# Properties predicted by machine learning (not calculations)

With ML-DFT (r2SCAN), we obtain for Na2AgO2 in Pmc21 an electron m* (∥ c) of 7.0 m_0.